The following values are all machine-learning estimates of the named functional's results, rather than calculations or measurements. Some random noise has been added.

At the surrogate HSE06 level, the pair binding energy for neutral defects (> 0 is attractive) for the Hf-As pair (Hf_i–As_N) in wurtzite GaN is 0.48 eV.
Density functional theory with surrogate HSE06 puts the E_bind (isolated defects minus complex) for neutral pair from neutral constituents for the (Ptᵢ–Si_{Ge}) defect complex in diamond-cubic germanium (#227) at 0.2 eV.
For the tantalum-hydrogen pair (Ta_i–H_Si) in Si-I, the association energy for neutral defects (> 0 is attractive) at the surrogate HSE06 level of theory is 2.8 eV.
Density functional theory with surrogate HSE06 puts the binding energy (positive if they attract) (between neutral defects) for a nearest-neighbor V_Ti–Cu_Ti pair in rutile O₂Ti (P4₂/mnm, no. 136) at -0.58 eV.
Turning to the Zn interstitial added to a vacancy decorated with one Ga on adjacent substitutional sites in diamond cubic Si (Fd-3m), the surrogate HSE06 neutral-interstitial binding energy amounts to about 4.48 eV.
